Machine-learning estimates for possibly hypothetical materials

ML-HSE06 run on tetragonal CdBa4O5 (I-4m2), Cd vacancy defect (remark: further charges may be stable) finished: acceptor ionization energy (0/−) = 0.71 eV
ML-DD-RSH-CAM run on Zn2Sn2AsP3 (C2), C on P's site (remark: further charges may be stable) finished: acceptor ionization energy (0/−) = 0.00 eV
ML-HSE06 run on monoclinic Lu2O3 (C2/m), O vacancy defect (remark: further charges may be stable) finished: acceptor ionization energy (0/−) = 5.38 eV
ML-HSE06 run on RbKCuAs (P21/m), Ge on As's site (remark: further charges may be stable) finished: acceptor ionization energy (0/−) = 0.96 eV
ML-r2SCAN with HSE06 band edges run on monoclinic NaPbB5O9 (P21/c), Na on the Pb site (remark: further charges may be stable) finished: acceptor ionization energy (0/−) = 1.82 eV
ML-HSE06 run on RbTmO2 (R-3m), Se on O's site (remark: further charges may be stable; 4f levels left out) finished: acceptor ionization energy (0/−) = 5.35 eV
ML-r2SCAN+rVV10 with HSE06 band edges run on cubic Sr3Lu4O9 (Fd-3), native Lu interstitial (remark: further charges may be stable) finished: acceptor ionization energy (0/−) = 5.01 eV
ML-r2SCAN with HSE06 band edges run on AgGaS2 (I-42d), Ag on Ga's site (remark: further charges may be stable) finished: acceptor ionization energy (0/−) = 0.85 eV
ML-r2SCAN with HSE06 band edges run on CaPdF4 (I4/mcm), F vacancy (remark: further charges may be stable) finished: acceptor ionization energy (0/−) = 3.24 eV
ML-HSE06 run on monoclinic Tl2HfSe3 (P21/m), substitutional Nb impurity at the Hf site (remark: further charges may be stable) finished: acceptor ionization energy (0/−) = 0.66 eV
ML-r2SCAN with HSE06 band edges run on monoclinic Ca(SSnN)2 (C2/c), S on the N site (remark: further charges may be stable) finished: acceptor ionization energy (0/−) = 2.02 eV
ML-DD-RSH-CAM run on post-aragonite BaCO3, substitutional K impurity at the Ba site (remark: further charges may be stable) finished: acceptor ionization energy (0/−) = 1.78 eV
ML-HSE06 run on trigonal Te (P3121), interstitial H (remark: further charges may be stable) finished: acceptor ionization energy (0/−) = 0.51 eV
ML-r2SCAN+rVV10 with HSE06 band edges run on triclinic LiAgSb2Se4 (P-1), Sb on the Li site (remark: further charges may be stable) finished: acceptor ionization energy (0/−) = 1.23 eV
ML-r2SCAN with HSE06 band edges run on La3Mo4O16F (P-1), O on F's site (remark: further charges may be stable) finished: acceptor ionization energy (0/−) = 2.05 eV
ML-DD-RSH-CAM run on antifluorite Mg2C, substitutional B impurity at the C site (remark: further charges may be stable) finished: acceptor ionization energy (0/−) = 0.72 eV